Estimates, from a fitted model

For each compound: ML-estimated formation enthalpy [eV/at.]; ML-estimated Debye temperature [K]; ML-estimated total thermal conductivity [W/(m K)]
SnCuF5 = -2.24, 248, 1.77
Ca5Co2 (space group C2/c, monoclinic) = -0.01, 238, 1.74
Na2ZrO3 = -2.88, 528, 4.18
CuSeH6O7 = -0.96, 358, 2.06
LiCaO = -2.13, 435, 45.0
ScRb3 (space group Pm-3m, cubic) = 0.16, 80.3, 17.3
AsNO (space group I-42d, tetragonal) = -0.46, 348, 11.6
CrIn3Cl12 = -1.34, 180, 1.00
Mn2H18C21 = 0.03, 301, 3.61
Zn2SeO4 = -1.45, 306, 1.78
AlO3 = -2.08, 839, 12.4
TmMg2 = -0.10, 275, 21.4
ReWO4 = -1.80, 455, 7.9
LiSH3O5 = -1.52, 387, 1.20
LiV2O2 = -2.05, 600, 7.7
ZrSi3 (space group P4/mmm) = -0.52, 573, 33.5
SrAsHO3 = -2.03, 320, 1.50
Ca(GaH4)2 = -0.13, 320, 3.22
TmAl5 = -0.28, 393, 34.5
LiTlS2 = -0.72, 217, 2.31
O3SSr = -2.45, 355, 1.81
Ge0.9Si0.1O2 = -2.06, 415, 8.0
ErPt5 = -0.58, 266, 25.6
Li0.64In1.36 = -0.22, 196, 54
Te0.9Se0.1 = -0.03, 152, 1.25
TbAlS3 = -1.86, 334, 1.38
Cr2V = -0.01, 534, 41.0
TaZn2 = -0.15, 357, 20.7
Fe3TiN4F = -0.80, 508, 9.6
RbNa2Te2 = -1.03, 161, 0.94
PB3 = -0.35, 1052, 55
LuOF (space group R-3m, rhombohedral) = -4.18, 385, 6.3